Estimates, from a fitted model

# ML-estimated highest phonon frequency [cm⁻¹]; ML-estimated Debye temperature Θ_D [kelvins]
Ca₂Y₃Mn₃V₄O₂₅ | 930 442
Na₂.₂₅Li₀.₇₅GaB₄O₉ | 1400 477
NbP₂N | 700 498
CaTa₀.₄Nb₁.₆As₂O₁₀ | 1000 406
K4Mn3ZnF16 | 620 315
Ho₂O₄Zn | 660 386
KSr₂Fe₂F₉ | 500 353
HoAuSi | 300 302